Predictions of a model fitted to DFT for possibly hypothetical materials (not simulated directly).

[ML-r²SCAN] Mo-Ru compound MoRu₃ in Pm3̄m, neutral molybdenum vacancy, Mo-rich: ΔE_f = 2.86 eV
[ML-r²SCAN+rVV10] ZrNCl monolayer in contact with Nb₂CS₂: W_ad (unrelaxed) = 0.25 J m-2
[ML-r²SCAN+rVV10] BaSr3Al4P2O15 in P1, at 300 K: lattice contribution to thermal conductivity in the isotopically pure limit = 1.82 W/(m·K)
[ML-r²SCAN+rVV10] NiAs-type RhTe(101̄0) with a tetragonal Mn₂Au(001) overlayer (remark: this method failed a lab check): work of separation per unit area = 2.21 J m-2
[ML-r²SCAN] Sc₂Tl₂SiPd in Pmmn: estimated bandgap = 0.00 eV
[ML-r²SCAN on a learned potential's paths] CsScTeSe in P3̄m1, interstitial scandium (Scᵢ) diffusion, ion charge: 1, path: the easiest: E_m = 1.23 eV
[ML-r²SCAN] Fe3NiAl4 in Pmmm: ω_p = 2.59 eV
[ML-HSE06] V5SiO3 in Cm: estimated bandgap = 0.00 eV
[ML-HSE06] Rb₂Ni(LaO₃)₂·4H₂O in P2₁/c: ε_inf = 2.88
[ML-r²SCAN] Y-Co-Ga compound YCo₈Ga₄ in I4/mmm: G = 62 GPa
[ML-r²SCAN] Ba₃MgB₈O₁₆ in P1̄: estimated bandgap = 5.67 eV
[ML-r²SCAN] lutetium disilicate in P4₃2₁2, neutral oxygen vacancy, O-rich: ΔE_f = 6.03 eV
[ML-r²SCAN] La3InTe6 in Cmc21: bulk modulus = 37.4 GPa
[ML-r²SCAN+rVV10 with HSE06 band edges] Ga₆Te₅Se in P2/c, tellurium vacancy, in the growth that favours it most (remark: further charges may be stable): defect formation energy E^f for a mid-gap Fermi level = 1.59 eV
[ML-r²SCAN] CsSr₂AlAs₂Se in P2/m, neutral selenium vacancy, Se-rich: ΔE_f = 5.02 eV
[ML-r²SCAN+rVV10] orthorhombic perovskite-structured CaZrO₃(001) with a CuPd(110) overlayer (remark: this method failed a lab check): interface separation energy = 1.31 J m-2
[ML-r²SCAN] Pd₂SbAs₂N in P1̄: ΔH_f = -0.17 eV per atom
[ML-HSE06] YNaTe2 in P-421m, (001) surface, from the bulk band edges: ionization energy = 4.42 eV
[ML-r²SCAN] BaAl2H8 in R-3m: hole mass = 1.32 m0
[ML-r²SCAN] strontium pyrotantalate(100) slab in Cmcm, from the bulk band edges: ionization energy = 5.52 eV
[ML-r²SCAN] Ba₈Nb₆V₃Co₃F₅₈ in Pnma: hole mass = 48 m0
[ML-r²SCAN] Ti3V on amorphous Al2O3 (remark: a learned potential made the glass): W_sep (unrelaxed) = 4.07 J m-2
[ML-r²SCAN+U and HSE06] Sc14Ti2Al8Mo7O46 in Cm: static relative permittivity = 15.1
[ML-r²SCAN] CeCaZr₃C₆ (cerium calcium zirconium carbide) in Cmc2₁, neutral carbon vacancy, C-rich: ΔE_f = 1.07 eV